{"formula": "Ba2TiO4 (barium orthotitanate)", "sg": "Pmma", "xc": "ML-r²SCAN", "mean linear thermal expansion at 300 K [ppm/K]": 12.5}
{"formula": "Cu1 Zn3", "sg": "Pm-3n", "case": "(210) surface", "xc": "ML-r²SCAN", "surface energy [J/m2]": 1.09}
{"formula": "Mg3 Rb2 S4", "sg": "Ibam", "xc": "ML-r2SCAN+rVV10", "electron effective mass [m_e]": 0.31}
{"formula": "C4H14F2Y2O10P2Ru2", "sg": "P-1", "case": "(100) surface, from the bulk band edges", "xc": "ML-r2SCAN+rVV10", "ionization potential [eV]": 5.44}
{"formula": "CoOs on a hafnium oxide substrate, interfacial oxygen 4.5 nm⁻²", "xc": "ML-r²SCAN", "remark": "a learned potential made the glass", "unrelaxed work of separation [J/m²]": 2.33}
{"formula": "AlInP2(100) [zincblende (110)]/Ti3AlN(110) junction, fit 3", "xc": "ML-r2SCAN+rVV10", "remark": "this method failed a lab check", "work of separation [J/m²]": 3.26}
{"formula": "Be3CaO4", "sg": "P-1", "xc": "ML-r2SCAN+U", "electron effective mass [m_e]": 0.60}
{"formula": "Bi2In4S9(001)/silver aluminate (10-10) interface, fit 2", "xc": "ML-r2SCAN+rVV10 with HSE06 band edges", "valence offset (film less substrate) [eV]": 0.61}
{"formula": "tantalum nitride (10-11) (P-62m)/Bi2TeO5(100) junction", "xc": "ML-r2SCAN+rVV10", "remark": "this method failed a lab check", "work of separation [J/m²]": 2.13}
{"formula": "Ce1 Cl8 Cu2 K1", "sg": "P-1", "xc": "ML-HSE", "estimated band gap [eV]": 0.84}
{"formula": "strontium sulfide (100)/strontium polonide (100) interface", "xc": "ML-r2SCAN+rVV10 with HSE06 band edges", "valence offset (film less substrate) [eV]": -1.69}
{"formula": "Nb7C2", "sg": "C2/m", "xc": "ML-GGA-PBEsol", "shear modulus [GPa]": 71}
{"formula": "Ca1 Ga4 Pt2 Y1", "sg": "Amm2", "case": "(100) surface", "xc": "ML-r²SCAN", "work function [eV]": 3.92}
{"formula": "Bi8 F6 Ti1", "sg": "P21/m", "xc": "ML-HSE06 with spin-orbit coupling where it matters, averaged at 300 K, over all directions", "mean hole mass in HSE06 [mₑ]": 0.51}
{"formula": "Mg2InAl3O8", "sg": "R-3m", "xc": "ML-r²SCAN", "bulk modulus [GPa]": 184}
{"formula": "Pd1 Te4 Zr2", "sg": "C2/m", "xc": "ML-r²SCAN", "formation energy [eV/atom]": -0.90}
{"formula": "Ca3In on a hafnium silicate substrate", "xc": "ML-r²SCAN", "remark": "a learned potential made the glass", "unrelaxed work of separation [J/m²]": 2.64}
{"formula": "Hf7 Mn1 O16", "sg": "P1", "case": "interstitial H", "xc": "ML-DD-RSH-CAM", "remark": "further charges may be stable", "transition level above valence band (+1/0) [eV]": 2.91}
{"formula": "red lead (100)/xenon(111) junction", "xc": "ML-r2SCAN+rVV10", "remark": "this method failed a lab check", "work of separation [J/m²]": 0.18}
{"formula": "silver(001) bonded to K-terminated cubic perovskite-structured potassium magnesium fluoride (001)", "xc": "ML-r2SCAN+rVV10 with HSE06 band edges", "electron barrier [eV]": 5.30}
{"formula": "Pnma Cs2S(001) on P21 HfZrO4(001) [ferroelectric hafnia (100)]", "xc": "ML-r2SCAN+rVV10 with HSE06 band edges", "valence offset (film less substrate) [eV]": 2.93}
{"formula": "Hf2PtAl3", "sg": "P63/mmc", "case": "(10-10) surface", "xc": "ML-r²SCAN", "work function [eV]": 3.85}
{"formula": "CuAu(101) bonded to monoclinic tungsten trioxide-structured tungsten trioxide (001)", "xc": "ML-r2SCAN+rVV10 with HSE06 band edges", "electron barrier [eV]": 0.32}
{"formula": "B61La20H11C8 glass (2.652 g/cm3)", "xc": "ML-r2SCAN+rVV10", "remark": "a learned potential made the glass", "formation energy [eV/atom]": -0.19}